Rough figures, taken from calculations and perturbed at random

With approximate r2SCAN, we obtain for Zn migration by the interstitial mechanism in SiC (space group P63mc) (4H, charge 0) a migration enthalpy (within the (0 0 1) plane) of 0.55 eV.

With approximate r2SCAN, we obtain for the Re_Al-V_Al pair in fcc Al (remark: The lowest form has the vacancy as far from the guest as the definition allows, so they may repel, and be kept together only by the definition) a migration enthalpy (in all three dimensions) of 3.02 eV.

With approximate r2SCAN, we obtain for Sb migration by the interstitial mechanism in LiTaO3 (space group R3c) (rhombohedral, charge +5) a diffusion barrier (within the (0 0 1) plane) of 3.69 eV.

Calculations on the N_O-V_O pair carrying total charge +1 in α-Al2O3 with approximate HSE06 yield a diffusion barrier (in all three dimensions) of 2.34 eV.